Properties predicted by machine learning for known or invented materials

YMg9Au3 [C2/m] by ML-r2SCAN -> resistivity at 300 K 18 μΩ cm
HfMnAu4 [P4/mmm] by ML-r2SCAN -> bulk modulus 147 GPa